Surrogate-model predictions

K on Hf's site next to interstitial Be in monoclinic HfO2 (P21/c) was studied in ML-estimated HSE06 (remark: shallow levels aren't counted), where its (−3/−1) thermodynamic transition level below the conduction band edge equals 0.6 eV.
Within surrogate HSE06, In-site Ta adjacent to In-site Zn in bixbyite In<sub>2</sub>O<sub>3</sub> (remark: shallow levels aren't counted) is found to have a (+1/+2) thermodynamic transition level below the conduction band edge of 2.39 eV.